Task: estimate the ML-r²SCAN+rVV10 result for amorphous 42HfO₂·37.6TeO₂·10.5Bi₂O₃·9.9GeO₂ (remark: a learned potential made the glass).
Answer: mass density ρm 7.1 g/cm3

Task: estimate the ML-hybrid DFT (HSE06) result for monoclinic Ba₃Mo₂O₉ (space group C2/c) (remark: without LO-TO splitting).
Answer: maximum zone-center phonon frequency (no LO-TO splitting) 882 cm-1

Task: estimate the ML-DFT (r2SCAN) result for rhombohedral Au₆Ni₈Ge (space group R-3).
Answer: predicted VBM–CBM gap 0.0 eV

Q: What does ML-DFT (r2SCAN) give for cubic LiScNi (space group F-43m)?
A: The heat of formation is -0.1 eV/atom.

Q: What does ML-DFT (r2SCAN) give for Sr3Pt (space group R-3)?
A: The predicted VBM–CBM gap is 0.0 eV.

Task: estimate the ML-DFT (r2SCAN) result for tetragonal Ba₁₆In₄Ag₃Au (103) (space group P4/mmm).
Answer: vacuum work function 2.4 eV

Q: What does ML-DFT (r2SCAN) give for cubic Ca₅Al₅Zn₄Fe₂Ge₄ (space group P-43m)?
A: The predicted VBM–CBM gap is 0.0 eV.

Q: What does ML-r²SCAN with HSE06's shift give for a-Ge₁₈Se₅₁S₃₁ (remark: a learned potential made the glass; this method failed a lab check)?
A: The predicted Tauc band gap is 1.9 eV.